Wherever a method is named below, the value is a machine-learned estimate of what it would give, not a calculation or measurement. Some random noise has been added.

Estimated best-site segregation energy for the Y₀.₉Hf₀.₁O₁.₅₅/SiGe₃(001) heterointerface hosting an extra tantalum atom between lattice sites (remark: an idealized interface; a learned potential made the glass) (ML-estimated r2SCAN): -4.11 eV.
In this work, the cumulative binding energy for a cluster of one Al and one P substituted next to a vacancy in diamond cubic Si (Fd-3m) (remark: all defects neutral) at the ML-estimated HSE06 level is about 3.1 eV.
Q: What is the ML-estimated r2SCAN+rVV10 relaxed adhesion energy (work per area to split the interface, minimized over which surface keeps the impurity) for a film of Ta(110) on Sc₂O₃(110) with an amount of carbon equivalent to 3/4 ML at the interface (remark: this method failed a lab check: a work of adhesion's change between two substrates)? A: about 0.9 J/m2.
For the binding energy E_b for neutral defects (> 0 is attractive) of the Zr_i-S_i associate in carbon (Fd-3m, #227), ML-estimated HSE06 yields 5.2 eV.
For reference, the ML-estimated r2SCAN+rVV10 separation energy per unit area (after relaxation, impurity kept on the side that minimizes the energy) for an interface holding an amount of chlorine equivalent to 0.38 ML between Ir(111) and CeO₂(111) (remark: this method failed a lab check: a work of adhesion's change between two substrates) is 0.5 J/m2.
In the ML-estimated r2SCAN description of the Au(111)-on-Ti-terminated PbTiO₃(100) interface carrying magnesium at an areal density of 4.6 nm^-2 (remark: not checked against measurements), the relaxed work of separation is 1.6 J/m2.
For a system consisting of the v_Mg-Cr_i complex in B1 MgO, the ML-estimated HSE06 association energy (isolated defects minus complex) for neutral pair from neutral constituents is about 10.8 eV.
Method: ML-estimated r2SCAN; property: work of adhesion (energy per area to part the interface into relaxed surfaces, leaving the impurity where the energy is lower); structure: NiAl(110) deposited over 13.2 atoms of chlorine per square nanometre on TiO2-terminated SrTiO₃(001) (remark: not checked against measurements); value: 0.1 J/m2.
For an interface holding a sheet density of 1.0e15 sulfur atoms per cm² between Pb(111) and B-terminated ZrB₂(0001) (remark: not checked against measurements), the ML-estimated r2SCAN film-substrate work of separation (including relaxation, with the impurity remaining on the surface where it is more stable) is 0.4 J/m2.
Within ML-estimated HSE06, the pair binding energy (neutral defects, > 0 is attractive) for a pair made of Ta on a lattice site and H on a lattice site in α-germanium comes to 2.1 eV.
With ML-estimated HSE06, the pairing energy (energy cost of separating the pair) for neutral pair from neutral constituents for Ni on Si's site next to interstitial Al in zinc-blende SiGe (F-43m, an ordered alloy) is 2.42 eV.
The ML-estimated HSE06 prediction for the capture energy (drop in energy on adding one neutral interstitial to the neutral cluster) of interstitial niobium added to a cluster of two Se substituted next to a vacancy in Si is 2.0 eV.
